Surrogate-model predictions

ML-r²SCAN+rVV10 gives the orthorhombic Y3Ge4(001)/cubic RuAl(100) interface a work of separation of 4.37 J/m².
ML-r²SCAN+rVV10 predicts that the orthorhombic TiGe2(111)/orthorhombic MoP2(021) interface has a work of separation of 2.2 J/m².